Neural-network predictions for real and hypothetical materials:

ML-r2SCAN+rVV10 run on FeAl3(0 0 1) slab in P42/mnm, #136 finished: IP = 4.24 eV
ML-r2SCAN meta-GGA run on In2SnSe(1 1 0) slab in I-42d, #122 finished: IP = 4.72 eV
ML-r2SCAN meta-GGA run on Tm2TiO5(0 1 1) slab in Pnma, #62 (remark: 4f levels left out) finished: IP = 6.35 eV
ML-r2SCAN meta-GGA run on Rb2NaAlO3 in P-1, (-112) surface finished: IP = 2.86 eV